Machine-learning estimates, not calculations

- ferroelectric orthorhombic HfO2, F_O-P_Hf complex: ML-predicted HSE06 binding energy associated with F_O(-1) + P_Hf(-3) → F_O–P_Hf(-4) 1.44 eV